Task: estimate the ML-r2SCAN result for tetragonal Hg4HoYB2O10 [P4mm].
Answer: energy spacing of the two uppermost valence bands 0.017 eV

Q: What does ML-r2SCAN give for Zn(HSeO3)2 [P21/c]?
A: The energy spacing of the two uppermost valence bands is 0.004 eV.

Task: estimate the ML-r²SCAN+rVV10 result for monoclinic CdF2·2H2O [C2/m].
Answer: energy spacing of the two uppermost valence bands 0.268 eV

Q: What does ML-r²SCAN+rVV10 give for tetragonal anhydrous magnesium chloride (MgCl2) [P42/mnm]?
A: The energy spacing of the two uppermost valence bands is 0.043 eV.

Task: estimate the ML-r2SCAN result for monoclinic AlLa3N2O11 [P21].
Answer: energy spacing of the two uppermost valence bands 0.003 eV

Q: What does ML-r²SCAN+rVV10 give for tetragonal Na2K2TeSe [P4mm]?
A: The energy spacing of the two uppermost valence bands is 0.001 eV.

Q: What does ML-r2SCAN give for Sr5Ir2O9 [P321]?
A: The energy spacing of the two uppermost valence bands is 0.003 eV.

Task: estimate the ML-r2SCAN result for monoclinic anhydrous magnesium sulfate (MgSO4) [P21/c].
Answer: energy spacing of the two uppermost valence bands 0.004 eV

Task: estimate the ML-r²SCAN+rVV10 result for orthorhombic SnBa2S3 [Immm].
Answer: energy spacing of the two uppermost valence bands 1.208 eV

Task: estimate the ML-r²SCAN+rVV10 result for monoclinic C9H12BNO4 [P21].
Answer: energy spacing of the two uppermost valence bands 0.002 eV

Task: estimate the ML-r²SCAN+rVV10 result for tetragonal InLiPo2 [I4/mcm].
Answer: energy spacing of the two uppermost valence bands 0.005 eV

Q: What does ML-r2SCAN give for Cs2KBiF6 [Fm-3m]?
A: The energy spacing of the two uppermost valence bands is 2.088 eV.

Task: estimate the ML-r2SCAN result for tetragonal PaTlRb2F8 [I-4m2].
Answer: energy spacing of the two uppermost valence bands 1.546 eV

Q: What does ML-r²SCAN+rVV10 give for triclinic Gd4H5Se2O3P [P-1]?
A: The energy spacing of the two uppermost valence bands is 0.169 eV.

Q: What does ML-r2SCAN give for KCa4(BO3)3 [Ama2]?
A: The energy spacing of the two uppermost valence bands is 0.008 eV.

Q: What does ML-r2SCAN give for triclinic GaScS2O [P1]?
A: The energy spacing of the two uppermost valence bands is 0.195 eV.

Task: estimate the ML-r²SCAN+rVV10 result for tetragonal Sb4Te3Se15 [I-4].
Answer: energy spacing of the two uppermost valence bands 0.017 eV

Task: estimate the ML-r2SCAN result for monoclinic CeCaCs2O4 [P2/m].
Answer: energy spacing of the two uppermost valence bands 0.211 eV

Task: estimate the ML-r²SCAN+rVV10 result for orthorhombic AgScBaSe3 [Cmcm].
Answer: energy spacing of the two uppermost valence bands 0.034 eV

Q: What does ML-r²SCAN+rVV10 give for triclinic H7C10N [P-1]?
A: The energy spacing of the two uppermost valence bands is 0.254 eV.

Task: estimate the ML-r²SCAN+rVV10 result for triclinic C12H12ICl3O [P-1].
Answer: energy spacing of the two uppermost valence bands 0.037 eV

Q: What does ML-r²SCAN+rVV10 give for monoclinic C2H8PCl [P21/m]?
A: The energy spacing of the two uppermost valence bands is 0.004 eV.

Q: What does ML-r2SCAN give for monoclinic Ta4Ti4Cd3O21 [C2/c]?
A: The energy spacing of the two uppermost valence bands is 0.001 eV.

Task: estimate the ML-r²SCAN+rVV10 result for triclinic Si11H12N4O [P-1].
Answer: energy spacing of the two uppermost valence bands 0.123 eV